Machine-learning estimates, not calculations

crystal & theory & remark & interfacial work of separation [J/m²] \\
\hline
YGe(010)/V3Sb(110) junction & estimated r2SCAN+rVV10 & - & 3.44 \\
ReB2(11−20)–Ni(001) interface & estimated r2SCAN+rVV10 & this method has passed no lab check, and failed one on pairs that react & 4.89 \\
LaRh(010)/NdS(100) junction & estimated r2SCAN+rVV10 & - & 1.54 \\
FeAl3Si2(100)/GaO2H(100) junction & estimated r2SCAN+rVV10 & this method failed a lab check: work of separation & 1.18 \\
Mg(10-11)/MgPd(110) junction & estimated r2SCAN+rVV10 & - & 2.04 \\
TaRu(101)/CrO2(110) junction & estimated r2SCAN+rVV10 & - & 3.88 \\
Ni3P(100)/NbO(100) junction & estimated r2SCAN+rVV10 & - & 4.17 \\
Ni(100)/AgCd2GaS4(100) junction & estimated r2SCAN+rVV10 & this method failed a lab check: work of separation & 2.7 \\
Pd3S(001)/Y3Ge5(010) junction & estimated r2SCAN+rVV10 & - & 2.98 \\
Pd3Sn(111)/CuBr(110) junction & estimated r2SCAN+rVV10 & this method failed a lab check: work of separation & 0.88 \\
Pnma SrCaSn(001) on Cmc21 Bi2SiO5(110) & estimated r2SCAN+rVV10 & - & 1.82 \\
cubic GaN(111)A/AlInN2(010) [wurtzite (10-10)] junction & estimated r2SCAN+rVV10 & - & 2.88 \\
LiCoO2(0001)/SnWO4(010) junction & estimated r2SCAN+rVV10 & - & 1.12 \\
LiZn(100)/PbSe(110) junction & estimated r2SCAN+rVV10 & this method failed a lab check: work of separation & 0.94 \\
Fm-3m Co(111) on C2/c BiO2(111) & estimated r2SCAN+rVV10 & this method failed a lab check: work of separation & 3.81 \\
WSi2(001)/MgGeAs2(110) junction & estimated r2SCAN+rVV10 & this method failed a lab check: work of separation & 1.52 \\
WN(10-10)/RuB2(110) junction & estimated r2SCAN+rVV10 & - & 2.2 \\
Co2B(110)/W2C(101) junction & estimated r2SCAN+rVV10 & - & 5.12 \\
GaN(11−20)–TiN(001) interface & estimated r2SCAN+rVV10 & this method failed its lab check & 1.19 \\
Cr(110)/AlSb(110) junction & estimated r2SCAN+rVV10 & this method failed a lab check: work of separation & 2.22 \\
Li(110)/Ba2ZnAs2(010) junction & estimated r2SCAN+rVV10 & this method failed a lab check: work of separation & 0.64 \\
Cr5B3(101)/MgAu(110) junction & estimated r2SCAN+rVV10 & - & 2.81 \\
Mo2N(001)–Ce(001) interface & estimated r2SCAN+rVV10 & this method has passed no lab check, and failed one on pairs that react & 3.09 \\
Cu3Sn(100)/NdCd(100) junction & estimated r2SCAN+rVV10 & - & 2.32 \\
Fm-3m Pt(100) on Pm-3m TlBr(100) & estimated r2SCAN+rVV10 & this method failed a lab check: work of separation & 0.98 \\
I41/amd Mo2N(101) on Pm-3m ZrIr3(100) & estimated r2SCAN+rVV10 & - & 5.73 \\
CrSb(0001)/MoGe2(001) junction & estimated r2SCAN+rVV10 & - & 2.53 \\
Co2Al9(001)/SrBi2O4(100) junction & estimated r2SCAN+rVV10 & this method failed a lab check: work of separation & 0.62 \\
R32 Ni3S2(01-12) on I-4 Zr3Te(110) & estimated r2SCAN+rVV10 & - & 4.42 \\
Pm-3n W(100) on P4/mbm Hf3Ge2(100) & estimated r2SCAN+rVV10 & - & 4.85 \\
Fddd RuAl2(101) on P2/c InTaO4(010) & estimated r2SCAN+rVV10 & - & 1.9 \\
P63/mmc TiSe(10-10) on Fm-3m Mg2Ge(110) & estimated r2SCAN+rVV10 & this method failed a lab check: work of separation & 0.8 \\